Rough figures, taken from calculations and perturbed at random

monoclinic Ga₂O₃, interstitial O neighboring interstitial O | approximate HSE06 | pair binding energy (Oᵢ× + Oᵢ× ⇌ (Oᵢ-Oᵢ)×, energy cost of separating the pair) 0.11 eV
4H-SiC, substitutional P impurity at the C site neighboring a substitutional B impurity at the Si site | approximate HSE06 (remark: B_Si–P_C(0) can rearrange into a lower defect) | pair binding energy (neutral defects, energy cost of separating the pair) 4.27 eV